Calculated results with some random noise added

monoclinic HfO2 in P21/c, complex of F substituting for O and a Hf vacancy | approximate HSE06 (remark: the host may rearrange around F_O–v_Hf(+1); the host may rearrange around v_Hf(0)) | binding energy (positive if they attract) (F_O(+1) + v_Hf(0) → F_O–v_Hf(+1)) 0.45 eV
silicon, In on Si's site next to a vacancy of Si | approximate HSE06 | charge-conserving binding energy for In_Si(-1) + v_Si(0) → In_Si–v_Si(-1) 1.71 eV
wurtzite GaN, complex of fluorine on the nitrogen site and substitutional fluorine on the nitrogen sublattice | approximate HSE06 | fixed-charge binding energy (q = +2) 0.8 eV